Estimated by a model fitted to DFT

4H-SiC, complex of Cl at a C site and Ti at a Si site by ML-predicted HSE06 => binding energy (positive if they attract) (Cl_C(0) + Ti_Si(0) → Cl_C–Ti_Si(0)) 1.44 eV
ferroelectric orthorhombic HfO2, N_i-Na_i pair by ML-predicted HSE06 => pair binding energy for a Fermi level at the conduction band's bottom -0.04 eV
beta-Ga2O3 in C2/m, complex of Nb on the Ga site and substitutional Sr on the Ga sublattice by surrogate HSE06 => neutral-state association energy 3.21 eV
bulk hexagonal BN, substitutional Cl on the N sublattice next to a Zn atom occupying a B site by estimated HSE06 => binding energy (positive if they attract) (Cl_N(+2) + Zn_B(-1) → Cl_N–Zn_B(+1)) 3.44 eV
diamond cubic Si in Fd-3m, In_Si-Sc_Si complex by estimated HSE06 => neutral complex dissociation energy 1.33 eV
hexagonal La2O3, K_La substitutional defect paired with the Sn_La substitutional defect at nearest-neighbour distance by surrogate HSE06 => binding energy (positive if they attract) (K_La(-2) + Sn_La(-3) → K_La–Sn_La(-5)) -0.53 eV
rutile SnO2 in P42/mnm, Te on the O sublattice as a nearest neighbour of the Sn monovacancy by ML-predicted HSE06 => binding energy in the neutral charge state 4.99 eV
zinc-blende GaAs, vacancy on the Ga site beside La in place of one Ga atom by surrogate HSE06 => pair binding energy at total charge 0 0.66 eV